- Fm-3m Co2MnAl(111) on P-3m1 TiSe2(0001): ML-r2SCAN+rVV10 contact potential -1.35 eV
- I41/amd Sn(110) on P63/mmc Ru(0001): ML-r2SCAN+rVV10 contact potential -0.61 eV
- Fm-3m Al (100) grown on Fd-3m LaMg$_{2}$ (111): ML-r2SCAN+rVV10 contact potential 1.17 eV
- P4/mmm TiAlN$_{2}$ (001) [rock salt (100)] grown on Pm-3m YZn (100), coincidence cell 2: ML-r2SCAN+rVV10 contact potential -2.36 eV
- Fm-3m HfC(100) on Immm Ti3B4(001): ML-r2SCAN+rVV10 contact potential 0.38 eV
- P6/mmm YSi$_{2}$ (10-11) grown on Fm-3m TaN (100), coincidence cell 2: ML-r2SCAN+rVV10 contact potential 1.04 eV
- P4$_{2}$/mnm IrO$_{2}$ (100) grown on Pm-3n Mo$_{3}$Si (110): ML-r2SCAN+rVV10 contact potential 2.30 eV
- Fd-3m LaRh2(100) on Pnma CoB(210): ML-r2SCAN+rVV10 contact potential -1.73 eV
- P6$_{3}$/mmc Mg (10-10) grown on P4/mmm CuAu (101): ML-r2SCAN+rVV10 contact potential -1.37 eV
- Pnma CoB(110) on Fm-3m HfB12(111): ML-r2SCAN+rVV10 contact potential -0.63 eV
- R-3m PdCoO2(01-12) on Pm-3m LaPd3(110): ML-r2SCAN+rVV10 contact potential 1.18 eV
- Fm-3m Co$_{2}$FeAl (110) grown on I4/mmm In (001), coincidence cell 4: ML-r2SCAN+rVV10 contact potential 0.78 eV